# A fitted model's guesses for possibly hypothetical materials

We ran ML-r2SCAN+rVV10 on amorphous As24S31Te45 (remark: a learned potential made the glass) and found that its density is 4.58 g/cm³. When a-(Al0.46La0.32B0.22)2O3 is calculated with ML-r2SCAN+rVV10 (remark: a learned potential made the glass), the density is 4.26 g/cm³. We ran ML-r2SCAN+rVV10 on amorphous Mo59B41 oxynitride with 48% N (remark: a learned potential made the glass) and found that its density is 4.71 g/cm³. When amorphous Si50Pt30Y15B5 oxynitride with 33% N is calculated with ML-r2SCAN+rVV10 (remark: a learned potential made the glass), the density is 5.05 g/cm³. When a-Mg-Zr-Sn-O (cation ratio Mg:Zr:Sn = 56:23:21) is calculated with ML-r2SCAN+rVV10 (remark: a learned potential made the glass), the density is 4.68 g/cm³. When amorphous gallium-titanium (66 at.% Ga and 34 at.% Ti) is calculated with ML-DFT (r2SCAN) (remark: a learned potential made the glass), the density is 6.03 g/cm³. We ran ML-r2SCAN+rVV10 on amorphous Zn69Te22Ga9 oxide (remark: a learned potential made the glass) and found that its density is 5.55 g/cm³. When amorphous Te/Ti-doped Y2O3 (10 cation % Te and 10 cation % Ti) is calculated with ML-r2SCAN+rVV10 (remark: a learned potential made the glass), the density is 5.15 g/cm³.